Rough figures, taken from calculations and perturbed at random

We ran approximate HSE06 on a complex of Al in place of one Hf atom and an O vacancy in monoclinic HfO2 and found that its +2/+1 level, VBM-referenced is 0.29 eV.